Output of a DFT surrogate for possibly hypothetical materials:

We ran ML-HSE on Mn_Hf in Sr6CaHf(BO3)6 (R-3) (remark: further charges may be stable) and found that its transition level above valence band (0/-1) is 1.62 eV.

When the hexagonal SrAs(10-10)/zinc-blende BeTe(110) interface is calculated with ML-r²SCAN+rVV10 (remark: this method failed a lab check), the work of separation is 0.90 J/m².